{"compound": "YHf2Sn7Pd intermetallic", "space_group": "I4mm, No. 107", "method": "ML-r²SCAN", "remark": "without LO-TO splitting", "highest-frequency Γ mode without LO–TO splitting [cm⁻¹]": 197}
{"compound": "strontium tin fluoride SrSn2F6", "space_group": "C2/c, No. 15", "method": "ML-r²SCAN", "remark": "without LO-TO splitting", "highest-frequency Γ mode without LO–TO splitting [cm⁻¹]": 461}
{"compound": "Li3B4O6N", "space_group": "R3, No. 146", "method": "ML-r²SCAN", "remark": "without LO-TO splitting", "highest-frequency Γ mode without LO–TO splitting [cm⁻¹]": 1173}
{"compound": "Li3GaP2", "space_group": "Ia-3", "method": "ML-r²SCAN", "remark": "without LO-TO splitting", "highest-frequency Γ mode without LO–TO splitting [cm⁻¹]": 426}
{"compound": "AgWS2O8", "space_group": "C2/m, No. 12", "method": "ML-r2SCAN+U", "remark": "without LO-TO splitting", "highest-frequency Γ mode without LO–TO splitting [cm⁻¹]": 1286}
{"compound": "BiCuSnS4", "space_group": "Imma", "method": "ML-r²SCAN", "remark": "without LO-TO splitting", "highest-frequency Γ mode without LO–TO splitting [cm⁻¹]": 324}
{"compound": "NaMgFe(SO4)3", "space_group": "R3c", "method": "ML-r2SCAN+U", "remark": "without LO-TO splitting", "highest-frequency Γ mode without LO–TO splitting [cm⁻¹]": 1308}
{"compound": "AlHf4CaB2O13", "space_group": "P1, No. 1", "method": "ML-r2SCAN0", "remark": "without LO-TO splitting", "highest-frequency Γ mode without LO–TO splitting [cm⁻¹]": 1174}
{"compound": "silver indium tin selenide AgInSnSe4", "space_group": "I-4, No. 82", "method": "ML-r2SCAN+rVV10", "remark": "without LO-TO splitting", "highest-frequency Γ mode without LO–TO splitting [cm⁻¹]": 233}
{"compound": "strontium gallium oxide Sr5Ga6O14", "space_group": "Cmc21, No. 36", "method": "ML-r²SCAN", "remark": "without LO-TO splitting", "highest-frequency Γ mode without LO–TO splitting [cm⁻¹]": 764}
{"compound": "cesium lanthanum protactinium selenide Cs2La2PaSe6", "space_group": "C2/m, No. 12", "method": "ML-r2SCAN+rVV10", "remark": "without LO-TO splitting", "highest-frequency Γ mode without LO–TO splitting [cm⁻¹]": 187}
{"compound": "ordered Ga0.25Al0.75N", "space_group": "P63mc, No. 186", "method": "ML-r²SCAN", "remark": "without LO-TO splitting", "highest-frequency Γ mode without LO–TO splitting [cm⁻¹]": 773}
{"compound": "strontium copper chromium fluoride SrCuCrF6", "space_group": "P-31c, No. 163", "method": "ML-r2SCAN+U", "remark": "without LO-TO splitting", "highest-frequency Γ mode without LO–TO splitting [cm⁻¹]": 529}
{"compound": "magnesium chromium oxide Mg2CrO4", "space_group": "I4/mmm, No. 139", "method": "ML-r2SCAN+U", "remark": "without LO-TO splitting", "highest-frequency Γ mode without LO–TO splitting [cm⁻¹]": 707}
{"compound": "calcium manganese nickel oxide Ca6Mn3NiO10", "space_group": "P21/m, No. 11", "method": "ML-r²SCAN", "remark": "without LO-TO splitting", "highest-frequency Γ mode without LO–TO splitting [cm⁻¹]": 563}
{"compound": "manganese rhenium oxide MnReO4", "space_group": "C2/m, No. 12", "method": "ML-r2SCAN+U+rVV10", "remark": "without LO-TO splitting", "highest-frequency Γ mode without LO–TO splitting [cm⁻¹]": 869}
{"compound": "magnesium orthogermanate", "space_group": "I4/mmm, No. 139", "method": "ML-r²SCAN", "remark": "without LO-TO splitting", "highest-frequency Γ mode without LO–TO splitting [cm⁻¹]": 742}
{"compound": "MgSc6Mn6CdSe18", "space_group": "P-1", "method": "ML-r²SCAN", "remark": "without LO-TO splitting", "highest-frequency Γ mode without LO–TO splitting [cm⁻¹]": 271}
{"compound": "Cs3YSc2Te6", "space_group": "C2/m", "method": "ML-r2SCAN+rVV10", "remark": "without LO-TO splitting", "highest-frequency Γ mode without LO–TO splitting [cm⁻¹]": 219}
{"compound": "RaSb2O6", "space_group": "Fddd, No. 70", "method": "ML-r²SCAN", "remark": "without LO-TO splitting", "highest-frequency Γ mode without LO–TO splitting [cm⁻¹]": 728}
{"compound": "Ni4Mn3 intermetallic", "space_group": "Pnma, No. 62", "method": "ML-r²SCAN", "remark": "without LO-TO splitting", "highest-frequency Γ mode without LO–TO splitting [cm⁻¹]": 283}
{"compound": "silver tin telluride Ag2Sn2Te3", "space_group": "C2/m, No. 12", "method": "ML-HSE06+D3", "remark": "without LO-TO splitting", "highest-frequency Γ mode without LO–TO splitting [cm⁻¹]": 157}
{"compound": "bismuth tin fluoride BiSnF5", "space_group": "Pmn21, No. 31", "method": "ML-r²SCAN", "remark": "without LO-TO splitting", "highest-frequency Γ mode without LO–TO splitting [cm⁻¹]": 487}
{"compound": "CuNa2Cs4Si2O8", "space_group": "P42/mnm, No. 136", "method": "ML-r²SCAN", "remark": "without LO-TO splitting", "highest-frequency Γ mode without LO–TO splitting [cm⁻¹]": 946}
{"compound": "C14H9BrN2O2", "space_group": "R3m, No. 160", "method": "ML-r²SCAN", "remark": "without LO-TO splitting", "highest-frequency Γ mode without LO–TO splitting [cm⁻¹]": 3194}
{"compound": "MnK2Si2O7", "space_group": "Ama2, No. 40", "method": "ML-r2SCAN+U", "remark": "without LO-TO splitting", "highest-frequency Γ mode without LO–TO splitting [cm⁻¹]": 1085}
{"compound": "KSiO2N5", "space_group": "Cc, No. 9", "method": "ML-r²SCAN", "remark": "without LO-TO splitting", "highest-frequency Γ mode without LO–TO splitting [cm⁻¹]": 1643}
{"compound": "K2FeF5", "space_group": "Pnma", "method": "ML-r2SCAN+U", "remark": "without LO-TO splitting", "highest-frequency Γ mode without LO–TO splitting [cm⁻¹]": 565}
{"compound": "potassium sodium copper sulfide K7NaCu8S16", "space_group": "P3, No. 143", "method": "ML-r²SCAN", "remark": "without LO-TO splitting", "highest-frequency Γ mode without LO–TO splitting [cm⁻¹]": 472}
{"compound": "P18H12N6O4Cd", "space_group": "C2, No. 5", "method": "ML-r2SCAN+rVV10", "remark": "without LO-TO splitting", "highest-frequency Γ mode without LO–TO splitting [cm⁻¹]": 3247}
{"compound": "zinc pyrovanadate", "space_group": "C2/m, No. 12", "method": "ML-HSE", "remark": "without LO-TO splitting", "highest-frequency Γ mode without LO–TO splitting [cm⁻¹]": 984}
{"compound": "lanthanum palladium antimonide LaPdSb", "space_group": "P63/mmc, No. 194", "method": "ML-r²SCAN", "remark": "without LO-TO splitting", "highest-frequency Γ mode without LO–TO splitting [cm⁻¹]": 173}